Surrogate-model predictions for known or invented materials (not calculations).

Within ML-r²SCAN+rVV10 with HSE06 band edges, a cubic germanium(110)/tetragonal Cu2CdSiTe4(103) junction is found to have a valence band offset (film relative to the substrate) of 0.51 eV.

Within ML-r²SCAN+rVV10 with HSE06 band edges, a tetragonal Zr3GeO8(101)/hexagonal boron nitride (0001) junction is found to have a valence band offset (film relative to the substrate) of -0.42 eV.

a hexagonal manganese telluride (0001)/cubic Mg3NF3(100) junction was studied in ML-r²SCAN+rVV10 with HSE06 band edges, where its valence band offset (film relative to the substrate) equals 0.65 eV.

a tetragonal CdZnTe2(100) [zincblende (110)]/cubic zinc sulfide (110) junction was studied in ML-r²SCAN+rVV10 with HSE06 band edges, where its valence band offset (film relative to the substrate) equals 1.19 eV.

P4/nmm Ba2OTe(001) on Pnnm CaBr2(100) was studied in ML-r²SCAN+rVV10 with HSE06 band edges, where its valence band offset (film relative to the substrate) equals 4.00 eV.

a hexagonal cadmium sulfide (10-10)/orthorhombic lanthanum borate (100) junction, fit 2 was studied in ML-r²SCAN+rVV10 with HSE06 band edges, where its valence band offset (film relative to the substrate) equals 1.49 eV.

a B1 potassium fluoride (100)/hexagonal BaAgP(0001) junction was studied in ML-r²SCAN+rVV10 with HSE06 band edges, where its valence band offset (film relative to the substrate) equals -6.76 eV.

an orthorhombic strontium hafnate (010)/cubic gallium phosphide (110) junction was studied in ML-r²SCAN+rVV10 with HSE06 band edges, where its valence band offset (film relative to the substrate) equals -2.42 eV.

Within ML-r²SCAN+rVV10 with HSE06 band edges, a mullite-type Bi2Al4O9(010)/tetragonal lithium cyanamide (101) junction is found to have a valence band offset (film relative to the substrate) of -1.27 eV.

P-3m1 ZrSe2(0001) on P-4m2 HgCdTe2(100) [zincblende (110)] was studied in ML-r²SCAN+rVV10 with HSE06 band edges, where its valence band offset (film relative to the substrate) equals -0.52 eV.

I4/mcm TlSe(211) on Cmc21 Bi2SiO5(110), fit 2 was studied in ML-r²SCAN+rVV10 with HSE06 band edges, where its valence band offset (film relative to the substrate) equals 2.07 eV.

an α-Ge3N4(10-10)/antifluorite potassium telluride (111) junction was studied in ML-r²SCAN+rVV10 with HSE06 band edges, where its valence band offset (film relative to the substrate) equals -0.37 eV.

a matlockite-type barium hydride chloride (001)/cubic rubidium fluoride (100) junction was studied in ML-r²SCAN+rVV10 with HSE06 band edges, where its valence band offset (film relative to the substrate) equals 2.43 eV.

Within ML-r²SCAN+rVV10 with HSE06 band edges, a 4H silicon carbide (0001)B/rhombohedral yttrium iodide (0001) junction is found to have a valence band offset (film relative to the substrate) of 1.48 eV.

a rhombohedral LaSb5O12(10-14)/polar orthorhombic zirconia(110) junction, fit 3 was studied in ML-r²SCAN+rVV10 with HSE06 band edges, where its valence band offset (film relative to the substrate) equals -0.18 eV.

a cubic cesium fluoride (100)/benitoite-type BaTiSi3O9(0001) junction was studied in ML-r²SCAN+rVV10 with HSE06 band edges, where its valence band offset (film relative to the substrate) equals -0.76 eV.

a hexagonal SrTa4O11(10-12)/cubic indium phosphide (110) junction was studied in ML-r²SCAN+rVV10 with HSE06 band edges, where its valence band offset (film relative to the substrate) equals -2.71 eV.

a rhombohedral aluminum fluoride (01-12)/orthorhombic Si2CN4(100) junction was studied in ML-r²SCAN+rVV10 with HSE06 band edges, where its valence band offset (film relative to the substrate) equals -4.26 eV.

a cubic carbon(100)/trigonal tin diselenide (0001) junction was studied in ML-r²SCAN+rVV10 with HSE06 band edges, where its valence band offset (film relative to the substrate) equals -0.49 eV.

Within ML-r²SCAN+rVV10 with HSE06 band edges, Fm-3m NaH(100) on Pnma SrHfO3(010) is found to have a valence band offset (film relative to the substrate) of 0.75 eV.

Within ML-r²SCAN+rVV10 with HSE06 band edges, a cubic strontium oxide (100)/B3 aluminum antimonide (111)B junction is found to have a valence band offset (film relative to the substrate) of -2.87 eV.

Within ML-r²SCAN+rVV10 with HSE06 band edges, a tetragonal Ga2AsP(100) [zincblende (110)]/cubic cadmium telluride (110) junction is found to have a valence band offset (film relative to the substrate) of 0.34 eV.

Within ML-r²SCAN+rVV10 with HSE06 band edges, a cubic magnesium germanide (110)/cubic indium phosphide (110) junction is found to have a valence band offset (film relative to the substrate) of 1.07 eV.

a cubic praseodymium nitride (100)/spinel zinc chromite (100) junction was studied in ML-r²SCAN+rVV10 with HSE06 band edges (remark: 4f levels left out), where its valence band offset (film relative to the substrate) equals 1.85 eV.

an orthorhombic RbO(011)/tetragonal Ga2AsP(001) [zincblende (100)] junction was studied in ML-r²SCAN+rVV10 with HSE06 band edges, where its valence band offset (film relative to the substrate) equals -0.23 eV.

a cubic indium phosphide (100)/pyroxene-type BiGaO3(010) junction was studied in ML-r²SCAN+rVV10 with HSE06 band edges, where its valence band offset (film relative to the substrate) equals 1.67 eV.

a tetragonal RuIn3(001)/trigonal hafnium diselenide (0001) junction was studied in ML-r²SCAN+rVV10 with HSE06 band edges, where its valence band offset (film relative to the substrate) equals 0.72 eV.

Within ML-r²SCAN+rVV10 with HSE06 band edges, Fm-3m GeTe(100) on I-42m Cu2ZnSiTe4(001) is found to have a valence band offset (film relative to the substrate) of 0.26 eV.

a high-temperature barium germanate (001)/rhombohedral RbHoSe2(10-11) junction was studied in ML-r²SCAN+rVV10 with HSE06 band edges (remark: 4f levels left out), where its valence band offset (film relative to the substrate) equals -2.15 eV.

a tetragonal tellurium dioxide (101)/monoclinic hafnium oxide (10-1) junction was studied in ML-r²SCAN+rVV10 with HSE06 band edges, where its valence band offset (film relative to the substrate) equals 0.24 eV.

a t-HfO2(100)/sulvanite-type copper tantalum telluride (110) junction was studied in ML-r²SCAN+rVV10 with HSE06 band edges, where its valence band offset (film relative to the substrate) equals -3.10 eV.

Within ML-r²SCAN+rVV10 with HSE06 band edges, a cubic hafnium oxide (111)/tetragonal InGaSb2(001) [zincblende (100)] junction is found to have a valence band offset (film relative to the substrate) of -4.21 eV.